## tetragonal Cu$_2$Se (P4$_1$2$_1$2)
ML-r²SCAN and r²SCAN+rVV10 results
electronic dielectric constant: 13.2

## orthorhombic ZnNiHfO$_4$ (Imma)
ML-r²SCAN+U+rVV10 results
predicted electronic band gap: 3.03 eV

## tetragonal BaCa$_{10}$Mo$_3$N$_{10}$ (I$\bar{4}$2m)
ML-r²SCAN+rVV10 results
bulk modulus K: 72 GPa

## cubic La (Fm$\bar{3}$m), dilute limit of Mo doping
ML-DFT-r2SCAN results
enthalpy of solution from the pure element: 1.46 eV

## tetragonal ScZrGa$_2$ (P4/mmm)
ML-DFT-r2SCAN results
predicted electronic band gap: 0.00 eV

## amorphous silicon bismuth lanthanum aluminum oxynitride (Si$_{0.73}$Bi$_{0.19}$La$_{0.04}$Al$_{0.04}$O$_{1.427}$N$_{0.292}$)
ML-r²SCAN with HSE06's shift results
remark: a learned potential made the glass; this method failed a lab check
predicted Tauc-plot optical bandgap: 4.27 eV

## monoclinic Cs$_3$Li$_4$U$_3$TiCl$_{22}$ (P2/m)
ML-r²SCAN+U+rVV10 results
heat of formation: -2.12 eV/atom

## cubic Sn$_3$GeW$_4$S$_{16}$ (I2$_1$3)
ML-r²SCAN+rVV10 results
remark: without LO-TO splitting
highest phonon wavenumber at q = 0 (without LO–TO splitting): 453 cm^-1